Task: estimate the ML-DFT-r2SCAN result for BaCuIrO₅ [P-1].
Answer: predicted band-gap energy 0.10 eV

Q: What does ML-DFT-r2SCAN give for SrMo₂O₅(SeO₃)₂ [C2]?
A: The predicted band-gap energy is 2.90 eV.

Q: What does ML-TASK give for Mg₃BAs₃ [P2]?
A: The predicted band-gap energy is 1.52 eV.

Q: What does ML-r2SCAN+rVV10 give for C₄H₁₁AuBSN₂ [P-1]?
A: The predicted band-gap energy is 3.21 eV.